Surrogate-model predictions

Crystal & Space group & System & Theory & Result \\
\hline
diamond cubic Si & Fd-3m & one Se atom in place of a host Si atom in the first coordination shell of the F_i defect & surrogate HSE06 & binding energy for all-neutral constituents 1.52 eV \\
θ-Al2O3 & C2/m & rhenium replacing an aluminum atom paired with a missing oxygen atom & estimated HSE06 & binding energy (positive if they attract) (between neutral defects) 1.18 eV \\
4H-SiC & - & Cu_C-Ti_Si pair & ML-HSE06 & binding energy of the -3 complex 0.69 eV \\
zinc-blende GaP & F-43m & extra F atom between lattice sites with K on the Ga sublattice as its nearest neighbour & surrogate HSE06 & neutral-state association energy 1.23 eV \\